# Surrogate-model predictions for known or invented materials (not calculations)

* Pt11As6 [Amm2, orthorhombic]: ML-PBEsol Young's modulus 101 GPa
* NaAuO2 [R-3m, rhombohedral]: ML-r2SCAN Young's modulus 80 GPa
* Pd7Pt6Cu19 [R-3m, rhombohedral]: ML-r2SCAN Young's modulus 161 GPa
* MnCoRh4 [Pmmm, orthorhombic]: ML-r2SCAN Young's modulus 278 GPa
* Y6P5Sr [C2/m, monoclinic]: ML-r2SCAN Young's modulus 129 GPa
* In2WAs [P-6m2, hexagonal]: ML-r2SCAN Young's modulus 78 GPa
* Gd20Ga5Se4S6 [P21/m, monoclinic]: ML-r2SCAN Young's modulus 96 GPa
* Y2ScPdPt [R3m, rhombohedral]: ML-r2SCAN Young's modulus 67 GPa
* CuSn8Sb4P4Pt7 [Imma, orthorhombic]: ML-r2SCAN+rVV10 Young's modulus 132 GPa
* BaSi2Sb2Au2 [C2, monoclinic]: ML-r2SCAN+rVV10 Young's modulus 61 GPa
* La3Ti2S [Pmmn, orthorhombic]: ML-r2SCAN Young's modulus 59 GPa
* GaTaRh2 [P4/mmm, tetragonal]: ML-r2SCAN Young's modulus 257 GPa
* Lu2Ir2Se7 [Fd-3m, cubic]: ML-r2SCAN Young's modulus 108 GPa
* Ca10Dy12Si6Pb5 [P2/m, monoclinic]: ML-r2SCAN Young's modulus 82 GPa
* RhGe2 [P-3m1]: ML-r2SCAN+D4 Young's modulus 90 GPa
* URhZn [Pnma, orthorhombic]: ML-r2SCAN Young's modulus 86 GPa
* Ca4SrTe5 [R-3m]: ML-r2SCAN+rVV10 Young's modulus 65 GPa
* Co4GaGe3 [R3]: ML-r2SCAN Young's modulus 217 GPa
* Be4BC2 [R-3m, rhombohedral]: ML-r2SCAN Young's modulus 366 GPa
* Cs2Sb3 [Cmc21, orthorhombic]: ML-r2SCAN+rVV10 Young's modulus 16.1 GPa
* ScCo2P [Fm-3m, cubic]: ML-r2SCAN Young's modulus 210 GPa
* AgSb2O6 [I422, tetragonal]: ML-r2SCAN Young's modulus 143 GPa
* Ba2Mg7H18 [P-1]: ML-r2SCAN Young's modulus 68 GPa
* LaGaOSe2 [Pbcm]: ML-r2SCAN Young's modulus 97 GPa